Properties predicted by machine learning for materials that may not exist (not calculations)

When triclinic V2AgF6 [P-1] is calculated with ML-DFT (r2SCAN), the vibrational contribution to the free energy at 200 K is 31.2 meV/atom. We ran ML-r2SCAN+rVV10 on trigonal Al15In5Ag4Se32 [P-3m1] and found that its vibrational contribution to the free energy at 200 K is 6.0 meV/atom. We ran ML-r2SCAN+rVV10 on RbCdHfF7 [Cmcm] and found that its vibrational contribution to the free energy at 200 K is 23.4 meV/atom. We ran ML-DFT (r2SCAN) on rhombohedral Ba2SrV2O8 [R3m] and found that its vibrational contribution to the free energy at 200 K is 44.8 meV/atom.